Surrogate-model predictions

- P63/mmc Zr(10-10) on Ibam SiSe2(110): estimated r2SCAN+rVV10 (remark: this method failed a lab check: work of separation) work of separation 2.6 J/m²
- P4/nmm ZrS(001) on Fm-3m Pd(111): estimated r2SCAN+rVV10 work of separation 2.33 J/m²
- TiIr3 (111) [Pm-3m] with a VRh3 (111) [Pm-3m] overlayer: estimated r2SCAN+rVV10 work of separation 6.04 J/m²
- Pm-3m Ti3AlN(110) on Pm-3m CoGa(110): estimated r2SCAN+rVV10 work of separation 4.19 J/m²
- CuZn (110) on top of tantalum hemicarbide (0001) (anti-CdI2 type): estimated r2SCAN+rVV10 (remark: this method has passed no lab check, and failed one on pairs that react) work of separation 4.08 J/m²
- P63/mmc Cr2AlC(0001) on P-3m1 Cs2PtC2(10-10): estimated r2SCAN+rVV10 (remark: this method failed a lab check: work of separation) work of separation 0.83 J/m²
- chromium aluminum carbide (0001) [P63/mmc] with a Pd2Ge (11-21) [P-62m] overlayer: estimated r2SCAN+rVV10 work of separation 4.05 J/m²
- indium (001) [I4/mmm] with a PdCoO2 (01-12) [R-3m] overlayer: estimated r2SCAN+rVV10 work of separation 1.61 J/m²
- Pnma Ru2Si(001) on Fm-3m Co2FeAl(111): estimated r2SCAN+rVV10 work of separation 4.19 J/m²
- Cmcm Fe3Al2Si4(001) on P21/m MoTe2(001): estimated r2SCAN+rVV10 work of separation 1.34 J/m²
- Zr2Ni (101) [I4/mcm] with a tetrairon nitride (100) [Pm-3m] overlayer: estimated r2SCAN+rVV10 work of separation 4.24 J/m²
- Au(111) on CaSnO3(001) (orthorhombic perovskite structure): estimated r2SCAN+rVV10 (remark: this method failed a lab check: a work of adhesion's change between two substrates) work of separation 0.97 J/m²
- SrZn2P2 (0001) [P-3m1] with a Ga2AsP (100) [P-4m2] [zincblende (110)] overlayer: estimated r2SCAN+rVV10 work of separation 0.68 J/m²
- Sb2Te (0001) [P-3m1] with a Zr2InN (0001) [P63/mmc] overlayer: estimated r2SCAN+rVV10 work of separation 2.13 J/m²
- tungsten carbide (11-20) [P-6m2] with a magnesium (0001) [P63/mmc] overlayer: estimated r2SCAN+rVV10 work of separation 2.54 J/m²
- TbMg (100) [Pm-3m] with an aluminum (100) [Fm-3m] overlayer: estimated r2SCAN+rVV10 work of separation 2.42 J/m²
- barium magnesium tungstate (111) [Fm-3m] with an AlGa3N4 (010) [Cm] [wurtzite (11-20)] overlayer: estimated r2SCAN+rVV10 work of separation 1.27 J/m²
- I41/amd WB(001) on Fm-3m AgBr(100): estimated r2SCAN+rVV10 (remark: this method failed a lab check: work of separation) work of separation 1.06 J/m²
- rhodium silicide (110) [P213] with a molybdenum dioxide (001) [P42/mnm] overlayer: estimated r2SCAN+rVV10 work of separation 1.95 J/m²
- calcium stannate (001) [Pnma] with a magnesium aluminate (110) [Fd-3m] overlayer: estimated r2SCAN+rVV10 work of separation 2.68 J/m²
- bismuth vanadate (010) [Pbcn] with a zinc diphosphide (001) [P43212] overlayer: estimated r2SCAN+rVV10 work of separation 0.87 J/m²
- P63/mmc Re(0001) on R-3m RbNdO2(0001): estimated r2SCAN+rVV10 (remark: this method failed a lab check: work of separation) work of separation 0.53 J/m²
- sodium hydride (100) [Fm-3m] with a V3Sb (100) [Pm-3n] overlayer: estimated r2SCAN+rVV10 (remark: this method failed a lab check: work of separation) work of separation 1.04 J/m²
- gallium phosphide (110) [F-43m] with a sodium octafluoroprotactinate(V) (110) [I4/mmm] overlayer: estimated r2SCAN+rVV10 work of separation 0.4 J/m²